Properties predicted by machine learning for possibly hypothetical materials (not first-principles results)

With ML-r2SCAN+rVV10 with HSE06 band edges, we obtain for Cmcm Hf3AlN(001) on a P6_3/mmc InSe(0001) substrate (remark: this method failed a lab check) an electron Schottky barrier of 0.66 eV. Calculations on R-3m B13C2(01-12) on an I-43d Bi4Si3O12(100) substrate with ML-r2SCAN+rVV10 with HSE06 band edges (remark: this method failed a lab check) yield an electron Schottky barrier of 2.29 eV.